{"formula": "Cu3Tc on amorphous Al2O3", "xc": "ML-r2SCAN", "remark": "a learned potential made the glass", "unrelaxed work of adhesion [J/m^2]": 1.12}
{"formula": "film of P6_3/mmc La(0001) on R-3m NaTlO2(10-14)", "xc": "ML-r²SCAN+rVV10", "remark": "this method failed a lab check", "interfacial work of separation [J/m^2]": 3.96}